Neural-network predictions (not first-principles results)

We ran ML-DFT-r2SCAN on a neutral Na vacancy in NaGaTe2 (I-42d) (Na-rich) and found that its formation energy is 2.25 eV.
We ran ML-r²SCAN+rVV10 on a neutral S monovacancy in GdNaGe<sub>28</sub>Se<sub>6</sub>S<sub>24</sub> (P-1) (S-rich) and found that its formation energy is 2.27 eV.
When a neutral La monovacancy in CaBe2Ge2-type Ir<sub>2</sub>LaSi<sub>2</sub> (La-rich) is calculated with ML-DFT-r2SCAN, the formation energy is 4.65 eV.
When a neutral Hf vacancy in Hf3TiIn (Cmcm) (Hf-rich) is calculated with ML-DFT-r2SCAN, the formation energy is 2.23 eV.
We ran ML-r²SCAN+rVV10 on a neutral Rb monovacancy in CrRb<sub>4</sub>S<sub>4</sub> (P4<sub>2</sub>/nmc) (Rb-rich) and found that its formation energy is 2.83 eV.
We ran ML-r²SCAN+U on a neutral V vacancy in ScVO4 (Cmcm) (V-rich) and found that its formation energy is 12.65 eV.
When a neutral Sr vacancy in Sr2Al12Zn7 (P-6) (Sr-rich) is calculated with ML-DFT-r2SCAN, the formation energy is 2.78 eV.
We ran ML-DFT-r2SCAN on a neutral Mo monovacancy in Rh<sub>6</sub>MoNb (P-6m2) (Mo-rich) and found that its formation energy is 2.94 eV.
We ran ML-r²SCAN+rVV10 on a neutral Zr monovacancy in Ag<sub>3</sub>Ti<sub>2</sub>ZrK<sub>3</sub>Se<sub>9</sub> (Pmn2<sub>1</sub>) (Zr-rich) and found that its formation energy is 6.17 eV.
We ran ML-DFT-r2SCAN on a neutral N monovacancy in Ho<sub>7</sub>O<sub>6</sub>N<sub>3</sub> (P-31m) (N-rich) and found that its formation energy is 4.34 eV.
When a neutral Te monovacancy in Cu<sub>3</sub>RbTe<sub>2</sub> (P-3m1) (Te-rich) is calculated with ML-r²SCAN+rVV10, the formation energy is 2.68 eV.
When a neutral As vacancy in K2Ba9Ga2As20 (Pmc21) (As-rich) is calculated with ML-r²SCAN+rVV10, the formation energy is 0.78 eV.